Estimates, from a fitted model

For each compound: ML-estimated band gap [eV]; ML-estimated Debye temperature [K]
Rb3As0.42P6.58 = 1.95, 183
holmium oxybromide (HoOBr) = 5.61, 234
SrBiSe3 (strontium bismuth selenide) (P212121) = 0.76, 187
K2Ga3AgSe6 (potassium gallium silver selenide) = 1.94, 190
Bi3Te0.74Se1.26NO11 = 3.35, 224
As2H10C16O2 = 2.27, 239
BaZnS2O8 = 7.01, 372
EuBr3 = 2.45, 149